These calculated values have been blurred a little, so none is exact

| Compound | Symmetry | System | Functional | Remark | Result |
|---|---|---|---|---|---|
| Al2O3 | C2/m | vacancy-mediated beryllium diffusion, θ-phase, on Al's site, paired with a vacancy of Al, charge -4 | approximate r2SCAN | The guest and the vacancy have formal charges of one sign, so they may repel, and be kept together only by the definition | long-range migration barrier (along [0 1 0]) 2.71 eV |
| rock-salt MgO | - | mobile interstitial Sb in the -1 charge state | approximate r2SCAN | - | migration barrier (in all three dimensions) 0.9 eV |
| GaSb | F-43m | migration of interstitial Ru, zinc-blende, charge 0, unpaired electrons: 2 | approximate r2SCAN | The search reached its limit of time before it had tried every likely hop, so a lower path is likelier than usual | hopping barrier for long-range diffusion (in all three dimensions) 1.02 eV |
| AlN | P63mc | interstitial Pt diffusion, wurtzite, charge 0 | approximate r2SCAN | - | energy barrier for diffusion (excluding formation) (within the (0 0 1) plane) 1.88 eV |
| garnet Y3Al5O12 | - | interstitial As in the -1 charge state | approximate r2SCAN | In r2SCAN a form with the displaced host atom further from the guest, or the host further rearranged, lies up to 0.4 eV below the lowest compact form; The lowest form's or the saddle's largest moves, in the smaller cell and then in HSE06, add up to over 0.8 Å, so HSE06's value is less sure | rate-limiting migration barrier (in all three dimensions) 1 eV |
| monoclinic HfO2 | - | diffusing F interstitials in charge state -1 | approximate r2SCAN | - | migration barrier (within the (1 0 0) plane) 1.36 eV |
| GaN | - | +1 state of Cu in interstitial configuration, wurtzite | approximate r2SCAN | - | migration enthalpy (within the (0 0 1) plane) 1.08 eV |
| ZnSe | F-43m | F interstitial carrying total charge -1, zinc-blende | approximate r2SCAN | - | diffusion barrier (in all three dimensions) 1.05 eV |
| GeO2 | P42/mnm | Cr interstitial, q = +3, rutile, unpaired electrons: 3 | approximate HSE06 | - | rate-limiting migration barrier (along [1 0 0]) 1.53 eV |
| Au | Fm-3m | vacancy-mediated molybdenum diffusion, fcc, on Au's site, paired with a vacancy of Au | approximate r2SCAN | - | migration barrier (in all three dimensions) 1.21 eV |
| SiC | - | mobile interstitial Ta [+1], 3C | approximate HSE06 | r2SCAN's barrier changed by -0.30 eV from the smaller supercell to the larger, so it may not be converged in the cell's size; In r2SCAN, at the lowest form, the triplet lies only +0.33 eV from the closed shell before it relaxes, and it has a path only in the smaller cell | diffusion barrier (in all three dimensions) 1.36 eV |
| HfSiO4 | I41/amd | +1 state of Cu_i, zircon-type | approximate HSE06 | - | migration barrier (along [0 0 1]) 0.29 eV |
| ZrO2 | P21/c | Sc substituting Zr and migrating via a Zr vacancy, q = -5, monoclinic | approximate r2SCAN | The guest and the vacancy have formal charges of one sign, so they may repel, and be kept together only by the definition | diffusion barrier (along [0 0 1]) 2.5 eV |
| zinc-blende CdTe | - | K_i, q = +1 | approximate r2SCAN | - | migration barrier (in all three dimensions) 1.03 eV |